Estimated by a model fitted to DFT

Task: estimate the surrogate r²SCAN+rVV10 result for As2Te3(001) grown on PbS(111).
Answer: interfacial work of separation 0.39 J m-2

Task: estimate the surrogate r²SCAN+rVV10 result for P63/mmc Ru(10-11) on Im-3m Nb(111).
Answer: interfacial work of separation 5.01 J m-2

Task: estimate the surrogate r²SCAN+rVV10 result for NiMnSb(111) grown on Zn(0001).
Answer: interfacial work of separation 2.38 J m-2

Task: estimate the surrogate r²SCAN+rVV10 result for I4/mmm NbGa3(001) on P63/mmc AuSn(0001).
Answer: interfacial work of separation 2.23 J m-2